orthorhombic Rh3Sn2 (space group No. 62) | ML-GGA-PBEsol | Young modulus 178 GPa
rhombohedral Er2Zn17 (space group No. 166) | ML-r²SCAN | Young modulus 158 GPa
Dy5Ge3C (space group P63/mcm) | ML-r²SCAN | Young modulus 119 GPa
trigonal NaGeSbTe3 (space group No. 156) | ML-r²SCAN | Young modulus 47.5 GPa
tetragonal Mn2IrGe (space group No. 123) | ML-r²SCAN | Young modulus 196 GPa
PdC10N2H10Cl2 (space group P-1) | ML-r²SCAN+rVV10 | Young modulus 15.2 GPa
Ru2V3 (space group P-3m1) | ML-r²SCAN | Young modulus 275 GPa
monoclinic CoMgTe2 (space group No. 15) | ML-r²SCAN+rVV10 | Young modulus 66 GPa
triclinic Y2TlIn3As2Se12 (space group No. 2) | ML-r²SCAN+rVV10 | Young modulus 36.8 GPa
tetragonal Cr3Co3Ni3As2P4O26 (space group No. 91) | ML-r²SCAN | Young modulus 209 GPa
tetragonal Hf5SnGe (space group No. 123) | ML-r²SCAN | Young modulus 134 GPa
trigonal SrPb2O6 (space group No. 162) | ML-r²SCAN | Young modulus 83 GPa